Machine-learning estimates, not calculations

Formula  Functional  Remark  Result
P-3m1 HfS2(0001) on R-3 YI3(0001)  estimated r²SCAN+rVV10  -  separation work 0.2 J m⁻²
BeO(0001)A [P6_3mc] on a BaAl2O4(0001) [P6_322] substrate  estimated r²SCAN+rVV10  -  separation work 3.27 J m⁻²
P6/mmm ZrB2(10-11) on I4/m Hf5Te4(100)  estimated r²SCAN+rVV10  -  separation work 1.37 J m⁻²
CaCO3(10−14) (calcite structure)–Pt(001) interface  estimated r²SCAN+rVV10  this method failed a lab check: a work of adhesion's change between two substrates  ideal work of separation (W_sep) 0.78 J m⁻²
Na(110) on YOF(0001) (rhombohedral oxyfluoride structure)  estimated r²SCAN+rVV10  this method failed a lab check: a work of adhesion's change between two substrates  ideal work of separation (W_sep) 0.46 J m⁻²
Be(0001) [P6_3/mmc] on a Cs2Se3(110) [Cmc2_1] substrate  estimated r²SCAN+rVV10  this method failed a lab check: work of separation  separation work 0.81 J m⁻²
ScB2(10-11) [P6/mmm] on a V3Sb(100) [Pm-3n] substrate  estimated r²SCAN+rVV10  -  separation work 3.41 J m⁻²
Y4C5(010) [Pbam] on a TaTe2(20-1) [C2/m] substrate  estimated r²SCAN+rVV10  -  separation work 1.48 J m⁻²
BaSiF6(10-10) [R-3m] on a ZnP2(001) [P4_32_12] substrate  estimated r²SCAN+rVV10  -  separation work 0.43 J m⁻²
NbFeSb(110) [F-43m] on an InGaAs2(112) [P-4m2] [zincblende (110)] substrate  estimated r²SCAN+rVV10  -  separation work 2.31 J m⁻²
V3Sn(100) [Pm-3n] on a NbSe3(001) [P2_1/m] substrate  estimated r²SCAN+rVV10  -  separation work 2.41 J m⁻²
Rb2O(111) [Fm-3m] on a CaSnO3(010) [Pnma] substrate  estimated r²SCAN+rVV10  -  separation work 0.7 J m⁻²